In0.375Ga0.625As0.8125Sb0.1875–Al0.5625In0.4375As0.25Sb0.75 heterointerface, (001) orientation, at the in-plane lattice constant of In0.5625Ga0.4375As; ML-HSE06 + spin-orbit coupling (remark: this method failed a lab check); valence-band edge of the first layer above that of the second layer: -0.3 eV
β-Al1.5Ga0.5O3/β-In0.25Ga1.75O3 on β-Al0.5Ga1.5O3(010); an ML model of a dielectric-dependent hybrid + spin-orbit coupling (remark: this method failed a lab check); valence-band edge of the first layer above that of the second layer: -0.1 eV
In0.0625Ga0.9375As0.125P0.875–AlGaAs (68.75% Al) heterointerface, (110) orientation, at the in-plane lattice constant of GaAs; ML-HSE06 + spin-orbit coupling (remark: this method failed a lab check); conduction-band edge of the second layer above that of the first layer: 0.1 eV
NpZnRbS3 [Cmcm]; ML-r²SCAN+rVV10; K_0: 34 GPa
amorphous Zr–Ti–Y–O (18.7 at.% Zr, 8 at.% Ti, 8 at.% Y and 65.3 at.% O); ML-r²SCAN+rVV10 (remark: a learned potential made the glass); Young's modulus E: 132 GPa
Sn8ZrSr2TeSe14 [Pmna]; ML-r²SCAN+rVV10; estimated band-gap energy: 0.4 eV
Ir [Fm-3m], isolated Ca solute atom; ML-r²SCAN; enthalpy of dissolution of the solute from its elemental form: 0.8 eV
ordered In0.5Ga0.5Bi [C2/m], (20-1) surface; ML-r²SCAN+rVV10; electron work function: 4.1 eV
Mo3Si on amorphous ZrO2; ML-r²SCAN (remark: a learned potential made the glass; this method failed a lab check); metal gate effective work function: 4.1 eV
ordered Mg0.5Zn1.5In3 [P2_1/m]; ML-r²SCAN; plasma frequency: 6.4 eV
film of CoSi2 on BP(001); ML-r²SCAN; interface energy per unit area: 1.5 J/m2
ScAcO3 [Imma], neutral O monovacancy, O-rich; ML-r²SCAN; defect formation energy: 7.0 eV
amorphous Sn–Zr–In–O (16.8 at.% Sn, 11.7 at.% Zr, 5.8 at.% In and 65.7 at.% O); ML-r²SCAN with HSE06's shift (remark: a learned potential made the glass; this method failed a lab check); estimated band gap energy by the Tauc method: 3.3 eV
BeRbF3 [P2_12_12_1], (011) surface; ML-r²SCAN; surface energy σ: 0.3 J/m2
MgRbH3 [Pm-3m]; ML-HSE; optical permittivity ε_opt: 3.4
V3Sn2GeO9F3 [C2]; ML-r²SCAN+rVV10; average electron effective mass: 9 m₀